Calculated results with some random noise added

- o-HfO₂ in Pca2₁, #29, La_Hf–Si_Hf center: approximate HSE06 association energy (neutral pair from neutral constituents, positive if bound) 1.4 eV